Estimated by a model fitted to DFT

ML-estimated r2SCAN+rVV10 gives zinc gallate (100) covered by palladium diarsenide (110) (remark: this method failed a lab check: work of separation) an ideal work of separation of 1.22 J/m2.
ML-estimated r2SCAN+rVV10 gives monoclinic alumina(100) covered by cobalt sulfarsenide (010) an ideal work of separation of 0.43 J/m2.
ML-estimated r2SCAN+rVV10 predicts that hafnium oxide (010) (Pbca) covered by Pd₅B₂(100) (remark: this method failed a lab check: work of separation) has an ideal work of separation of 1.66 J/m2.
ML-estimated r2SCAN+rVV10 gives P4/nmm TaMoN(001) on Pnma SrCO3(001) (remark: this method failed a lab check: work of separation) an ideal work of separation of 0.97 J/m2.
ML-estimated r2SCAN+rVV10 predicts that P6/mmm CoSn(0001) on P42/mnm TiO2(101) (remark: this method failed a lab check: work of separation) has an ideal work of separation of 1.53 J/m2.
ML-estimated r2SCAN+rVV10 predicts that Fm-3m Co2MnGe(111) on Pm-3m LaPb3(100) has an ideal work of separation of 2.66 J/m2.
ML-estimated r2SCAN+rVV10 gives Fm-3m LaBi(100) on Fm-3m Ca(111) an ideal work of separation of 1.18 J/m2.
ML-estimated r2SCAN+rVV10 predicts that Pm-3m FeNi3(100) on R-3c Fe2O3(10-11) (remark: this method failed a lab check: work of separation) has an ideal work of separation of 2.28 J/m2.
ML-estimated r2SCAN+rVV10 predicts that ScRh₃(111) covered by aluminum(100) has an ideal work of separation of 4.22 J/m2.
ML-estimated r2SCAN+rVV10 predicts that P6/mmm NbB2(10-11) on C2/m TaAs2(20-1) has an ideal work of separation of 1.89 J/m2.
ML-estimated r2SCAN+rVV10 predicts that Pmn21 Cu3AsS4(110) on P63mc AlN(10-10) has an ideal work of separation of 0.94 J/m2.
ML-estimated r2SCAN+rVV10 gives zirconium monogermanide (110) covered by platinum monogermanide (001) an ideal work of separation of 2.19 J/m2.
ML-estimated r2SCAN+rVV10 predicts that potassium telluride (111) covered by copper dialuminide (110) (remark: this method failed a lab check: work of separation) has an ideal work of separation of 0.4 J/m2.
ML-estimated r2SCAN+rVV10 gives P21/c Ca3WO6(010) on Cmc21 Sr2Nb2O7(010) an ideal work of separation of 1.21 J/m2.
ML-estimated r2SCAN+rVV10 gives arsenic(0001) covered by Cr₅B₃(112) an ideal work of separation of 2.66 J/m2.
ML-estimated r2SCAN+rVV10 predicts that iron carbide (110) covered by Co₂MnSi(211) has an ideal work of separation of 4.07 J/m2.
ML-estimated r2SCAN+rVV10 gives Fm-3m Th(100) on P6/mmm ScB2(11-20) an ideal work of separation of 3.36 J/m2.
ML-estimated r2SCAN+rVV10 predicts that LaCuO₃(101̄4) covered by Ir₂Si(001) has an ideal work of separation of 3.04 J/m2.
ML-estimated r2SCAN+rVV10 gives gallium fluoride (011̄2) covered by YRh₂(110) (remark: this method failed a lab check: work of separation) an ideal work of separation of 1.95 J/m2.
ML-estimated r2SCAN+rVV10 predicts that molybdenum disilicide (101) covered by ruthenium diboride (001) has an ideal work of separation of 3.75 J/m2.
ML-estimated r2SCAN+rVV10 predicts that neodymium gallate (110) covered by platinum diselenide (0001) (remark: this method failed a lab check: work of separation) has an ideal work of separation of 0.46 J/m2.
ML-estimated r2SCAN+rVV10 predicts that pentamolybdenum trisilicide (110) covered by vanadium(100) has an ideal work of separation of 4.45 J/m2.
ML-estimated r2SCAN+rVV10 predicts that TiRu(110) covered by yttrium dihydride (110) has an ideal work of separation of 2.17 J/m2.
ML-estimated r2SCAN+rVV10 gives I41/amd TbVO4(100) on I41/amd TbPO4(100) an ideal work of separation of 1.67 J/m2.